Ni2Sb2O7 (Fd-3m, No. 227)
functional: ML-DFT-r2SCAN
refractive index: 2.12

hafnium cerium oxide HfCeO4 (Cmmm, No. 65)
functional: ML-PBE0, of the electrons alone, at long wavelengths
refractive index: 2.14

CoFeO5V (Pnma, No. 62)
functional: ML-r2SCAN+U and HSE06
refractive index: 2.17

AgZnRhF6 (P-31c)
functional: ML-DFT-HSE06
refractive index: 1.608